Estimates, from a fitted model

Columns: ML-estimated transverse sound velocity [km·s⁻¹]; ML-estimated bulk modulus [GPa]; ML-estimated average atomic volume [Å³]; ML-estimated heat of formation [eV/atom]
ZnLa2Se1.2Te2.8: 1.96 44.7 30.2 -1.6
MnTiPt2Sb2: 2.09 122 20.0 -0.67
CuGdSeO: 2.20 90 16.81 -2.2
PtCl0.1Br1.9: 1.12 18.1 27.1 -0.33
MgSnAsSb: 2.05 48.9 30.1 -0.29
Ba3S2(MgO4)3: 2.93 74 14.50 -2.8
B0.9Ga0.1: 7.1 183 8.13 -0.03
CoAu2: 1.58 168 15.07 0.09
Ba0.92Ni4Sb8.7Sn3.3: 2.39 79 23.4 -0.33
Na2LiP: 3.38 28.9 20.4 -0.58
TmPd0.97Co0.03Sb: 2.28 101 22.4 -1.2
lanthanum monoxide: 3.02 129 17.13 -3.1
Cu2Ga0.09Ge0.91Se3: 2.02 47.6 21.7 -0.31
V2Zn2SiO5: 3.69 145 10.78 -2.3
R-3 CrGeS3: 2.56 41.1 19.49 -0.69
CeSbPt: 2.02 96 24.5 -1.2